Estimated by a model fitted to DFT

At the ML-estimated r2SCAN+rVV10 level, a film of trigonal Ni2In3(0001) on orthorhombic Ti6Ge5(011) shows an interfacial work of separation of 2.43 J/m2.

At the ML-estimated r2SCAN+rVV10 level, a film of cubic ScPt(111) on fcc Al(100) shows an interfacial work of separation of 3.06 J/m2.

At the ML-estimated r2SCAN+rVV10 level, Fm-3m ScAs(100) on P42/mnm CrO2(101) shows an interfacial work of separation of 1.89 J/m2.

According to ML-estimated r2SCAN+rVV10, a film of kesterite Cu2ZnSnS4(100) on tetragonal ZnGa2Se4(100) has an interfacial work of separation of 1.08 J/m2.

According to ML-estimated r2SCAN+rVV10, a film of tetragonal Hf2Si(001) on tetragonal HgCdTe2(001) [zincblende (100)] (remark: this method failed a lab check: work of separation) has an interfacial work of separation of 2.5 J/m2.

According to ML-estimated r2SCAN+rVV10, a film of cubic Ir(111) on hexagonal NiSb(0001) has an interfacial work of separation of 4.08 J/m2.

At the ML-estimated r2SCAN+rVV10 level, Pm-3m LaZn(110) on P63/mmc Lu(0001) shows an interfacial work of separation of 2.25 J/m2.

At the ML-estimated r2SCAN+rVV10 level, a film of pyrite-type PdAs2(111) on TaN(10-10) [P-6m2] shows an interfacial work of separation of 1.35 J/m2.

At the ML-estimated r2SCAN+rVV10 level, a film of tetragonal LaCuOSe(100) on tetragonal BaTiO3(210) shows an interfacial work of separation of 1.7 J/m2.

According to ML-estimated r2SCAN+rVV10, a film of α-Pt2Si(101) on orthorhombic Ru2Si(001) has an interfacial work of separation of 3.01 J/m2.

At the ML-estimated r2SCAN+rVV10 level, a film of tetragonal Zr2Ni(211) on fcc Rh(110) shows an interfacial work of separation of 5.72 J/m2.

According to ML-estimated r2SCAN+rVV10, a film of rhombohedral NiS(10-11) on hexagonal Tc(0001) has an interfacial work of separation of 3.06 J/m2.

According to ML-estimated r2SCAN+rVV10, Fm-3m TaC(100) on P42/mnm TaO2(100) has an interfacial work of separation of 0.91 J/m2.

At the ML-estimated r2SCAN+rVV10 level, a film of orthorhombic Ru5Si3(110) on cubic NaCl(110) (remark: this method failed a lab check: work of separation) shows an interfacial work of separation of 1 J/m2.

At the ML-estimated r2SCAN+rVV10 level, a film of tetragonal W5Si3(110) on fcc Ni(110) shows an interfacial work of separation of 5.26 J/m2.

At the ML-estimated r2SCAN+rVV10 level, R-3m NaTmS2(10-14) on Im-3 IrP3(100) shows an interfacial work of separation of 0.92 J/m2.